Surrogate-model predictions for materials that may not exist

Task: estimate the ML-r2SCAN with HSE06 band edges result for the Re3B/GaSb (110) metal-semiconductor junction (remark: this method failed a lab check).
Answer: electron barrier 0.19 eV

Q: What does ML-r2SCAN+rVV10 with HSE06 band edges give for rhombohedral B6As (01-12) grown on tetragonal CuGaS2 (110), lattice match 3?
A: The valence offset (film less substrate) is -0.54 eV.

Q: What does ML-DD-RSH-CAM give for an astatine substitutional on sulfur (At(S)) in Cd1 Cr2 S1 Se3 (Imm2) (remark: further charges may be stable)?
A: The transition level above valence band (+1/0) is 1.57 eV.

Q: What does ML-DFT-r2SCAN give for the (013) surface of LaScPd (Pnma)?
A: The work function is 3.04 eV.

Task: estimate the ML-DFT-r2SCAN result for the AuGa2/F-terminated diamond (111) metal-semiconductor junction.
Answer: interface energy -4.82 J/m²

Task: estimate the ML-r2SCAN+rVV10 result for the (001) surface of YAlO3 (Pnma).
Answer: surface energy 2.04 J/m2

Q: What does ML-DFT-r2SCAN give for Li6Ba8Mg2NH23 (I4/mmm)?
A: The shear modulus is 26.6 GPa.

Q: What does ML-DFT-r2SCAN give for the a-Al2O3/Cd3Pd interface, interfacial oxygen 4.5 nm⁻² (remark: a learned potential made the glass; this method failed a lab check)?
A: The effective work function is 5.30 eV.

Q: What does ML-r2SCAN+rVV10 give for a neutral tellurium vacancy defect (Vac(Te)) in Be1 Hg1 Te2 (P-4m2) (Te-rich)?
A: The formation energy is 1.51 eV.

Task: estimate the ML-DFT-r2SCAN result for Al1 Ba1 H5 (Pna21).
Answer: formation energy -0.41 eV/atom

Task: estimate the ML-DFT-r2SCAN result for the dilute limit of Al doping in fcc Rh.
Answer: heat of solution from its element -2.01 eV

Q: What does ML-DFT-HSE06 give for a manganese substitutional on germanium (Mn(Ge)) in Ge1 O2 (I41/acd) (remark: further charges may be stable)?
A: The transition level above valence band (+1/0) is 0.85 eV.

Q: What does ML-DFT-r2SCAN give for Ac2 O7 Sn2 (P21)?
A: The formation energy is -2.71 eV/atom.

Task: estimate the ML-r2SCAN+rVV10 result for amorphous Si39Te39Se22 (at.%) (remark: a learned potential made the glass).
Answer: Young's modulus 18.6 GPa

Q: What does ML-r2SCAN+rVV10 give for the As (01-12)–1L-GaS interface?
A: The unrelaxed work of separation is 0.29 J/m².

Task: estimate the ML-DFT-r2SCAN result for Au1 K1 O6 Sr1 Zr1(110) (F-43m).
Answer: ionization energy 6.23 eV

Task: estimate the ML-DFT-r2SCAN result for Au5 Tl1 (P6/mmm).
Answer: plasma frequency 6.22 eV

Q: What does ML-DFT-HSE06 give for lithium at an interstitial site (Li(i)) in O2 Ti1 (Pca21) (remark: further charges may be stable)?
A: The transition level above valence band (+1/0) is 3.63 eV.

Q: What does ML-DFT-r2SCAN give for the a-HfO2/crystalline TaCuC2 interface, interfacial oxygen 4.5 nm⁻² (remark: a learned potential made the glass; this method failed a lab check)?
A: The effective work function is 4.10 eV.

Q: What does ML-DFT-HSE06 give for Se10 Si3 Sr1 Y2(001) (P21/m) (from the bulk band edges)?
A: The ionization energy is 5.70 eV.

Q: What does ML-r2SCAN+rVV10 with HSE06 band edges give for CuPd (110) on top of ZnF2 (110)?
A: The electron barrier is 1.66 eV.

Q: What does ML-DFT-r2SCAN give for C1 Ta3 (Pmmn)?
A: The plasma frequency is 4.01 eV.

Task: estimate the ML-r2SCAN with hybrid band edges result for the Si–a-Dy2O3 interface (remark: a learned potential made the glass; this method failed a lab check; 4f levels left out).
Answer: electron barrier 1.46 eV

Task: estimate the ML-DFT-r2SCAN result for Ag1 Hf1 Rb1 S1 Se2 (P-43m).
Answer: electronic permittivity by r2SCAN 5.91

Q: What does ML-DFT-HSE06 give for Cl12 Cs1 Mn4 Rb3 (Pm)?
A: The predicted band gap is 5.22 eV.

Q: What does ML-HSE06 on a learned potential's paths give for migration of the calcium vacancy in Ca3 O12 Sr1 Ti4 (I4mm) (ion charge: 2, path: the easiest)?
A: The migration barrier is 2.71 eV.

Task: estimate the ML-DFT-PBEsol result for Nb2B (I4/m).
Answer: bulk modulus 231 GPa

Q: What does ML-DFT-r2SCAN give for the Ta3Sn/GaP (001) metal-semiconductor junction?
A: The interface energy is 0.55 J/m².

Q: What does ML-DFT-HSE06 give for a cobalt substitutional on vanadium (Co(V)) in In31 P32 V1 (Pc) (remark: further charges may be stable)?
A: The transition level above valence band (0/-1) is 0.47 eV.

Task: estimate the ML-r2SCAN+U result for Bi4 Cu3 Gd1 Ti12 (Imm2).
Answer: plasma frequency 1.82 eV

Q: What does ML-r2SCAN+U, with HSE06's ε∞ give for Cr2 Mn1 Ni1 O11 Sr3 (C2/c)?
A: The static dielectric constant is 22.9.

Q: What does ML-DFT-r2SCAN give for Hf2 Nb1 O1 Zr1(210) (P4/mmm)?
A: The surface energy is 2.07 J/m2.